Estimated by a model fitted to DFT

| Formula | Symmetry | Case | Method | Result |
|---|---|---|---|---|
| bixbyite In2O3 | - | nearest-neighbor pair of a H atom at an interstitial site and a H interstitial | surrogate HSE06 | binding energy, neutral complex from neutral partners -0.28 eV |
| alpha-Al2O3 | R-3c | Cr_i defect paired with a vacancy on the O sublattice at nearest-neighbour distance | ML-estimated HSE06 | binding energy for all-neutral constituents 1.61 eV |
| 4H-SiC | P63mc | nearest-neighbor pair of an extra, interstitial Cl atom and Se replacing a C atom | ML-predicted HSE06 | binding energy (positive if they attract) (between neutral defects) 1.73 eV |
| wurtzite GaN | - | interstitial Li next to interstitial Mn | estimated HSE06 | binding energy evaluated at the conduction band's bottom 0.29 eV |
| wurtzite AlN | - | Be at a site normally held by Al and one Fe atom in place of a host Al atom on neighbouring sites | ML-estimated HSE06 | binding energy of the pair in charge state -1 0.11 eV |
| monoclinic HfO2 | P21/c | Be at a Hf site paired with a La_Hf substitution | ML-estimated HSE06 | binding energy, neutral complex from neutral partners 1.95 eV |
| α-quartz SiO2 | P3221 | complex of a Te atom occupying an O site and an extra, interstitial F atom | ML-estimated HSE06 | energy lowering upon pairing, Te_O(+1) + F_i(0) → Te_O–F_i(+1) 3.58 eV |
| diamond cubic Si | - | interstitial Co next to interstitial Li | ML-HSE06 | E_B (neutral) 0.27 eV |
| c-BN | - | Cd_B-Cl_N complex | ML-predicted HSE06 | binding energy (positive if they attract) (Cd_B(-1) + Cl_N(0) → Cd_B–Cl_N(-1)) 1.22 eV |
| β-Ga2O3 | - | O_Ga-K_i complex | ML-predicted HSE06 | binding energy associated with O_Ga(-2) + K_i(+1) → O_Ga–K_i(-1) 2.24 eV |
| zincite (ZnO) | - | C on Zn's site next to Sc on Zn's site | ML-predicted HSE06 | stabilization energy of the pair in C_Zn(+2) + Sc_Zn(+1) → C_Zn–Sc_Zn(+3) -0.49 eV |
| monoclinic ZrO2 | - | Na_Zr substitutional defect immediately neighbouring Cl occupying one O site | ML-predicted HSE06 | energy released by the reaction Cl_O(+1) + Na_Zr(-1) → Cl_O–Na_Zr(0) 1.45 eV |
| HfZrO4 | Pc | Be on Zr's site next to interstitial H, an ordered alloy | ML-estimated HSE06 | stabilization energy of the pair in Be_Zr(-2) + H_i(+1) → Be_Zr–H_i(-1) 1.35 eV |
| C | Fd-3m | Si_C substitution next to a C interstitial | ML-HSE06 | stabilization energy of the pair in Si_C(0) + C_i(+1) → Si_C–C_i(+1) 1.29 eV |
| zinc-blende GaP | - | Te_P-Cu_i complex | ML-predicted HSE06 | binding energy of the +2 complex -0.3 eV |
| alpha-SnO | P4/nmm | Mn on Sn's site next to a vacancy of O | ML-predicted HSE06 | neutral complex dissociation energy 0.23 eV |